Rough figures, taken from calculations and perturbed at random

[approximate HSE] 2H-aluminum nitride, Zr at the Al position paired with Ca at the Al position (Zr_Al–Ca_Al): pairing energy for Ca_Al⁺¹ + Zr_Al⁺¹ -> (Ca_Al–Zr_Al)⁺² (positive = bound) = -0.23 eV
[approximate HSE] 4H-silicon carbide, C vacancy paired with Sc at the Si position (V_C–Sc_Si): pairing energy for Sc_Si⁻¹ + V_C⁻¹ -> (Sc_Si–V_C)⁻² (positive = bound) = 2.99 eV
[approximate HSE] cubic indium oxide, Zn at the In position paired with N at the O position (Zn_In–N_O): pairing energy for N_O⁺³ + Zn_In⁻¹ -> (N_O–Zn_In)⁺² (positive = bound) = 2.48 eV
[approximate HSE] monoclinic hafnium oxide (space group P2_1/c, no. 14), S at the O position paired with C at the O position (S_O–C_O) (remark: the host may rearrange around C_O–S_O(+8); C_O–S_O(+8) may not be converged; the host may rearrange around C_O(+6); C_O(+6) may not be converged; a level of C_O–S_O may be missing): pairing energy for C_O⁺⁶ + S_O⁺² -> (C_O–S_O)⁺⁸ (positive = bound) = -0.88 eV
[approximate HSE] monoclinic gallium oxide, Ti at the Ga position paired with N at the O position (Ti_Ga–N_O): pairing energy for N_O⁺¹ + Ti_Ga⁺¹ -> (N_O–Ti_Ga)⁺² (positive = bound) = -0.86 eV
[approximate HSE] cubic boron arsenide (space group F-43m, no. 216), Si at the B position paired with Be at the B position (Si_B–Be_B): pairing energy for Be_B⁻¹ + Si_B⁺¹ -> (Be_B–Si_B)⁰ (positive = bound) = 0.19 eV
[approximate HSE] cubic Y2O3 (space group Ia-3), vacancy of Y next to interstitial H: pairing energy for V_Y⁻³ + H_i⁻¹ -> (V_Y–H_i)⁻⁴ (positive = bound) = -0.56 eV
[approximate HSE] InGaZnO4 (space group P2/m), Hf on In's site next to Li on Zn's site, an ordered alloy: pairing energy for Hf_In⁺¹ + Li_Zn⁺¹ -> (Hf_In–Li_Zn)⁺² (positive = bound) = -0.07 eV
[approximate HSE] hexagonal gallium nitride, H in an interstitial position paired with H in an interstitial position (H_i–H_i): pairing energy for E_F at the VBM (positive = bound) = -0.41 eV
[approximate HSE] zinc-blende GaAs (space group F-43m), Ga on As's site next to Ga on As's site: pairing energy for E_F at the CBM (positive = bound) = -0.53 eV
[approximate HSE] monoclinic zirconia (space group P2_1/c, no. 14), O vacancy paired with Al at the Zr position (V_O–Al_Zr): pairing energy for Al_Zr⁻¹ + V_O⁺² -> (Al_Zr–V_O)⁺¹ (positive = bound) = 1.21 eV
[approximate HSE] C (carbon) (space group Fd-3m, no. 227), substitutional Mg impurity paired with a substitutional Ge impurity (Mg_C–Ge_C): pairing energy for Ge_C⁰ + Mg_C⁻² -> (Ge_C–Mg_C)⁻² (positive = bound) = -1.51 eV
[approximate HSE] c-silicon, substitutional Sb impurity paired with a substitutional Ga impurity (Sb_Si–Ga_Si): pairing energy for neutral defects (positive = bound) = 1.42 eV
[approximate HSE] β-Si3N4 (space group P63/m), C on Si's site next to Hf on Si's site: pairing energy for E_F at midgap (positive = bound) = 0.76 eV
[approximate HSE] B4 zinc oxide, Sn at the Zn position paired with Sn at the Zn position (Sn_Zn–Sn_Zn) (remark: Sn_Zn–Sn_Zn(+4) may not be converged): pairing energy for E_F at the VBM (positive = bound) = -1.72 eV
[approximate HSE] zinc-blende cadmium telluride, H in an interstitial position paired with the Cd vacancy (H_i–V_Cd): pairing energy for neutral defects (positive = bound) = 1.76 eV
[approximate HSE] 2H-molybdenum disulfide (space group P6_3/mmc, no. 194), H in an interstitial position paired with Ti at the Mo position (H_i–Ti_Mo): pairing energy for Ti_Mo⁻¹ + H_i⁺¹ -> (Ti_Mo–H_i)⁰ (positive = bound) = 0.86 eV
[approximate HSE] HfZrO4 (HZO) (space group Pc, no. 7), Sc at the Hf position paired with C at the O position (Sc_Hf–C_O), ordered alloy: pairing energy for C_O⁻² + Sc_Hf⁻¹ -> (C_O–Sc_Hf)⁻³ (positive = bound) = -0.93 eV
[approximate HSE] alpha-quartz germanium dioxide (space group P3_121, no. 152), Si at the Ge position paired with N at the O position (Si_Ge–N_O): pairing energy for N_O⁻¹ + Si_Ge⁰ -> (N_O–Si_Ge)⁻¹ (positive = bound) = -0.37 eV
[approximate HSE] zinc-blende SiGe (space group F-43m), C on Si's site next to Ga on Si's site, an ordered alloy (remark: C_Si–Ga_Si(-1) can rearrange into a lower defect; C_Si(0) can rearrange into a lower defect): pairing energy for neutral defects (positive = bound) = -0.83 eV
[approximate HSE] ZB indium phosphide, In vacancy paired with a P-on-In antisite (V_In–P_In) (remark: P_In–v_In can rearrange into a lower defect; v_In(0) can rearrange into a lower defect; the host may rearrange around v_In(0); v_In can rearrange into a lower defect): pairing energy for neutral defects (positive = bound) = 2.31 eV
[approximate HSE] A-lanthanum oxide, Si at the La position paired with Si at the La position (Si_La–Si_La): pairing energy for Si_La⁺¹ + Si_La⁺¹ -> (Si_La–Si_La)⁺² (positive = bound) = -0.52 eV
[approximate HSE] alpha-quartz SiO2 (space group P3221), Al on Si's site next to B on Si's site: pairing energy for Al_Si⁻¹ + B_Si⁻¹ -> (Al_Si–B_Si)⁻² (positive = bound) = -1 eV
[approximate HSE] HfSiO4 (space group I41/amd), La on Hf's site next to Ti on Hf's site: pairing energy for La_Hf⁺¹ + Ti_Hf⁰ -> (La_Hf–Ti_Hf)⁺¹ (positive = bound) = 0.24 eV
[approximate HSE] rutile SnO2 (space group P42/mnm), In on Sn's site next to Nb on Sn's site: pairing energy for In_Sn⁰ + Nb_Sn⁺¹ -> (In_Sn–Nb_Sn)⁺¹ (positive = bound) = 0.56 eV
[approximate HSE] α-alumina, H in an interstitial position paired with C at the Al position (H_i–C_Al): pairing energy for neutral defects (positive = bound) = 4.94 eV
[approximate HSE] rock-salt magnesium oxide, Ga at the Mg position paired with Al at the Mg position (Ga_Mg–Al_Mg): pairing energy for Al_Mg⁺¹ + Ga_Mg⁺¹ -> (Al_Mg–Ga_Mg)⁺² (positive = bound) = -0.3 eV
[approximate HSE] BN (boron nitride) (space group F-43m, no. 216), O at the N position paired with Mg at the B position (O_N–Mg_B): pairing energy for neutral defects (positive = bound) = 7.3 eV